Every entry in this file is a machine-learned estimate of what the listed functional would return, not a calculated or measured result. Some random noise has been added.

With exchange and correlation described by estimated r2SCAN+rVV10, the relaxed work of adhesion for rutile-type MgF2(110) coated with NiAl(110), with Cr at 0.64 monolayer coverage at the boundary (remark: this method failed a lab check: a work of adhesion's change between two substrates) is 0.7 J/m².
If estimated r2SCAN is used for the Pt_i defect at the junction of NiGa (CsCl type) and Si(001) (remark: an idealized interface), the resulting interface segregation energy is -2.2 eV.
What does estimated HSE06 give for the pair binding energy (neutral charge states, negative if unbound) of interstitial Ta next to the Nb_i defect in InGaAs2? 1.0 eV.
The estimated HSE06 result for the cumulative binding energy of the vacancy-centred MgSiV cluster in germanium (remark: all defects neutral) is 2.1 eV.
